| Compound | Method | Remark | Estimated band gap excluding tail states [eV] |
|---|---|---|---|
| GeSiSe glass (atomic ratio Ge:Si:Se = 58:9:33) | ML-HSE06 hybrid DFT | a learned potential made the glass | 1.63 |
| AsSbTe glass (atomic ratio As:Sb:Te = 19:17:64) | ML-r2SCAN+D3 | a learned potential made the glass | 0.92 |